Learned estimates of DFT results (not simulated directly)

Compound & Method & Remark & Result \\
\hline
In$_2$Si$_2$O$_7$ gate dielectric on SiGe$_3$ & ML-r²SCAN with hybrid band edges & a learned potential made the glass; this method failed a lab check & conduction-edge offset (In$_2$Si$_2$O$_7$ relative to SiGe$_3$) 0.55 eV \\
Ta$_{0.8}$Ti$_{0.2}$O$_{2.4}$ gate dielectric on Si & ML-r²SCAN with hybrid band edges & a learned potential made the glass; this method failed a lab check & conduction-edge offset (Ta$_{0.8}$Ti$_{0.2}$O$_{2.4}$ relative to Si) 0.50 eV \\
PVO$_5$ gate dielectric on InP & ML-r²SCAN with hybrid band edges & a learned potential made the glass; this method failed a lab check & conduction-edge offset (PVO$_5$ relative to InP) 1.67 eV \\
P$_{0.6}$Al$_{0.4}$O$_{2.1}$ gate dielectric on SiGe$_3$ & ML-r²SCAN with hybrid band edges & a learned potential made the glass; this method failed a lab check & conduction-edge offset (P$_{0.6}$Al$_{0.4}$O$_{2.1}$ relative to SiGe$_3$) 4.08 eV \\
Ga$_{0.8}$P$_{0.2}$O$_{1.7}$ gate dielectric on Ge$_7$Sn & ML-r²SCAN with hybrid band edges & a learned potential made the glass; this method failed a lab check & conduction-edge offset (Ga$_{0.8}$P$_{0.2}$O$_{1.7}$ relative to Ge$_7$Sn) 1.55 eV \\
Ta$_{0.8}$Ba$_{0.2}$O$_{2.2}$ gate dielectric on InAlAs$_2$ & ML-r²SCAN with hybrid band edges & a learned potential made the glass; this method failed a lab check & conduction-edge offset (Ta$_{0.8}$Ba$_{0.2}$O$_{2.2}$ relative to InAlAs$_2$) 1.19 eV \\
amorphous Si0.5Y0.5O1.07N0.46 on monolayer WS2 & ML-r²SCAN with hybrid band edges & a learned potential made the glass; this method failed a lab check & conduction-edge offset (Si$_{0.5}$Y$_{0.5}$O$_{1.07}$N$_{0.46}$ relative to WS$_2$) 2.43 eV \\
Nb$_{0.7}$Sn$_{0.3}$O$_{2.35}$ gate dielectric on monolayer MoSe$_2$ & ML-r²SCAN with hybrid band edges & a learned potential made the glass; this method failed a lab check & conduction-edge offset (Nb$_{0.7}$Sn$_{0.3}$O$_{2.35}$ relative to MoSe$_2$) -0.08 eV \\